| Crystal | Space group | System | Theory | Remark | Result |
|---|---|---|---|---|---|
| barium rhodium tin arsenide BaRh2SnAs | P4/nmm | - | ML-r²SCAN | - | B0 97 GPa |
| Ge0.875Sn0.125/Si0.9375Ge0.0625 heterojunction grown on Si0.25Ge0.75(001) | - | - | ML-HSE06+SOC | this method failed a lab check | ΔEc (second layer relative to the first layer) -0.6 eV |
| NaRbBa3IrTa3O13 | Cmcm | - | ML-r2SCAN+rVV10 | - | G-modulus 83 GPa |
| Ag3(AsF6)Cl2 | C2/m | - | ML-r²SCAN | - | effective mass (holes) 1.6 mₑ |
| zirconium tin carbide Zr3SnC | Cmcm | neutral missing carbon atom (v_C), carbon-rich environment | ML-r²SCAN | - | defect formation energy 3.0 eV |
| melt-quenched amorphous (Al2O3)0.423(B2O3)0.378(CaO)0.198 | - | - | ML-r2SCAN+rVV10 | a learned potential made the glass | mass density (ρ) 2.6 g/cc |
| strontium vanadium tungsten oxide Sr16V7WO32 | P-1 | - | ML-r2SCAN+U | - | formation enthalpy -3.0 eV per atom |
| Mg2SnSiP4 | I-4 | arsenic substituting for tin (As_Sn) | ML-r2SCAN+rVV10 with HSE06 band edges | further charges may be stable | (0/-) thermodynamic transition level above the valence band edge 2.0 eV |
| barium bismuth arsenide Ba4BiAs2 | I-42d | - | ML-r2SCAN+rVV10 | - | free-carrier plasma frequency 1.5 eV |
| Cr9NiB12 | I4/mmm | - | ML-r²SCAN | - | formation enthalpy -0.4 eV per atom |
| stack of two Sb2NiSe6 monolayers | - | - | ML-r2SCAN+rVV10 | this method failed a lab check | work of separation 0.31 J/m^2 |
| PdIn/ZnO(000-1) Schottky contact | - | - | ML-r²SCAN | - | interfacial energy σ 1.1 J/m^2 |
| Zr3In/Si(110) Schottky contact | - | - | ML-r2SCAN with HSE06 band edges | this method failed a lab check | φBn 0.3 eV |
| (101)-oriented Ti2SiO6 surface | P2 | - | ML-r²SCAN | - | ionisation energy 8.0 eV |
| melt-quenched amorphous (La2O3)0.333(SiO2)0.52(MgO)0.093(TiO2)0.053 | - | - | ML-r²SCAN | a learned potential made the glass | ΔEf -3.4 eV per atom |
| LiMgAlTeO6 | R3 | (0001) surface | ML-r²SCAN | - | ionisation energy 6.3 eV |
| cesium sodium silver oxide Cs2NaAgO2 | Pmmm | 300 K | ML-r²SCAN | - | isotopically pure κph 1.2 W/mK |
| YAlCO | P63mc | - | ML-r2SCAN, quasi-harmonic to first order | - | direction-averaged linear expansion coefficient αL(300 K) computed with the r2SCAN functional 6 ppm/°C |
| Y2Au3InSn4 | P-4m2 | - | ML-r²SCAN | - | predicted band gap Eg 0.0 eV |
| bilayer As2SbO5(OH) | - | - | ML-r2SCAN+rVV10 | this method failed a lab check | work of separation 0.28 J/m^2 |
| Bi2Se2S | R-3m | Bi_i diffusion, ion charge: 3, path: the easiest | ML-HSE06 on a learned potential's paths | - | migration barrier 1.1 eV |
| Gd2BiO2(101)/Cs2GeF6(111) Schottky contact | - | - | ML-r2SCAN+rVV10 with HSE06 band edges | this method failed a lab check; 4f levels left out | φBn 0.9 eV |
| strontium molybdenum oxide Sr3Mo2O9 | C2/c | - | ML-r²SCAN | - | formation enthalpy -2.8 eV per atom |
| NbNi3/Si(001) Schottky contact, with Li segregated at the interface | - | - | ML-r²SCAN | - | interfacial energy σ 0.1 J/m^2 |
| (111)-oriented TeCoPt5Sn surface | P4/mmm | - | ML-r²SCAN | - | OH adsorption energy (r2SCAN) 0.2 eV |
| Ni(111)–zinc blende-type BN(110) interface | - | - | ML-r2SCAN+rVV10 with HSE06 band edges | - | φBn 3.1 eV |
| calcium molybdenum oxide CaMoO4 | C2/m | (20-1) slab, from the bulk band edges | ML-HSE06 | - | ionisation energy 7.8 eV |
| Mg2Sc6Zn3Ni12Pt | I4/mmm | - | ML-r²SCAN | - | free-carrier plasma frequency 3.9 eV |
| platinum aluminum niobium oxide PtAlNbO6 | P-4m2 | titanium substituting for niobium (Ti_Nb) | ML-HSE06 | further charges may be stable | (0/-) thermodynamic transition level above the valence band edge 0.4 eV |
| strontium indium oxide SrIn2O4 | Pnma | zirconium substituting for indium (Zr_In), growth conditions most conducive to defect formation | ML-r2SCAN with HSE06 band edges | further charges may be stable | ΔHf (EF = E_VBM + Eg/2) -1.2 eV |
| Ba3Mn2GeO9 | P63/mmc | - | ML-r2SCAN+U | without LO-TO splitting | highest optical phonon frequency at Γ 760 cm⁻¹ |
| K2ZnGeO4 | Pca21 | - | ML-r²SCAN | - | ion-clamped dielectric constant (r²SCAN) 2.9 |